# Learned estimates of DFT results for materials that may not exist (not calculations)

With ML-r2SCAN, we obtain for YMn2B6 [Immm] a stiffness matrix element C44 of 188 GPa.
Calculations on U4Hf5P10 [P-1, no. 2] with ML-r2SCAN yield an interband contribution to ε2 at 3 eV of 12.
Calculations on ScAl6CuIrSe13 [P-1, no. 2] with ML-r2SCAN yield an ε_ion of 3.6.
With ML-r2SCAN+rVV10, we obtain for CoInTe4 [R3m] a tensile modulus of 37 GPa.
With ML-r2SCAN, we obtain for Sr4Al4SiGe2Au5 [Immm] a total solar absorptance of an opaque surface of 43 %.
With ML-HSE06, we obtain for Mg5Ga6 [R-3m] a volume per atom of 19 Å^3/atom.
Calculations on Y2PtMg [Amm2, no. 38] with ML-r2SCAN yield a total solar absorptance of an opaque surface of 38 %.
With ML-r2SCAN, we obtain for SrAgBiF6 [P4_2nm, no. 102] an electron density-of-states effective mass of 4 m₀.